Rough figures, taken from calculations and perturbed at random

When sulfur hopping between interstitial positions in orthorhombic Si2N2O (charge state -2) is calculated with approximate DFT-r2SCAN, the ΔE_m ([0 0 1] direction) is 0.91 eV.
We ran approximate DFT-r2SCAN on Zr migration by the interstitial mechanism in YF3 in Pnma (orthorhombic, charge +2, unpaired electrons: 2) (remark: If the spin changes on the way, to 0 unpaired electrons, the barrier in r2SCAN could be as low as 1.15 eV, or lower if opposite spins part; If the spin changes on the way, to 0 unpaired electrons, the barrier in HSE06 could be as low as 1.09 eV, or lower if opposite spins part) and found that its ΔE_m ([0 1 0] direction) is 1.58 eV.
When vanadium hopping between interstitial positions in wurtzite ZnO (charge state +3, unpaired electrons: 2) is calculated with approximate DFT-HSE06 (remark: In r2SCAN a form with the displaced host atom further from the guest, or the host further rearranged, lies up to 0.3 eV below the lowest compact form), the migration barrier for 3D diffusion is 1.06 eV.
When sulfur hopping between interstitial positions in β-Ga2O3 (charge state 0) is calculated with approximate DFT-r2SCAN, the ΔE_m ([0 1 0] direction) is 0.39 eV.
When iron hopping between interstitial positions in diamond-cubic Si (charge state 0, unpaired electrons: 2) is calculated with approximate DFT-HSE06, the migration barrier for 3D diffusion is 0.83 eV.
When hydrogen hopping between interstitial positions in bulk 2H-WS2 (charge state +1) is calculated with approximate DFT-r2SCAN, the migration energy in the (0 0 1) plane is 0.33 eV.
We ran approximate DFT-r2SCAN on carbon hopping between interstitial positions in rock-salt TiN and found that its migration barrier for 3D diffusion is 1.67 eV.
When tungsten hopping between interstitial positions in zinc-blende BN (charge state +2) is calculated with approximate DFT-r2SCAN, the migration barrier for 3D diffusion is 2.2 eV.